Machine-learning estimates, not calculations

hexagonal Sr (0001) on tetragonal RbN3 (100) by ML-predicted r²SCAN+rVV10 (remark: this method failed a lab check: work of separation) -> work of separation 0.61 J/m²
HfO2 (010) [Pbca] on pyroxene-type BiGaO3 (100) by ML-predicted r²SCAN+rVV10 -> work of separation 2.24 J/m²
hexagonal NbN (10-10) on cubic BaMoO3 (111) by ML-predicted r²SCAN+rVV10 -> work of separation 2.98 J/m²
La(111) on Na2O(110) (antifluorite structure) by ML-predicted r²SCAN+rVV10 (remark: this method failed a lab check: a work of adhesion's change between two substrates) -> work of separation 1.49 J/m²
P21/m ZrSe3(101) on Pbca ZnAs(010) by ML-predicted r²SCAN+rVV10 -> work of separation 0.42 J/m²
Be(0001) on LaInO3(010) (orthorhombic perovskite structure) by ML-predicted r²SCAN+rVV10 (remark: this method failed a lab check: a work of adhesion's change between two substrates) -> work of separation 2.23 J/m²
La (001) bonded to NaCl (110) by ML-predicted r²SCAN+rVV10 (remark: this method failed a lab check: a work of adhesion's change between two substrates) -> work of separation 0.59 J/m²
delafossite PtCoO2 (0001) on bcc Na (100) by ML-predicted r²SCAN+rVV10 -> work of separation 3.57 J/m²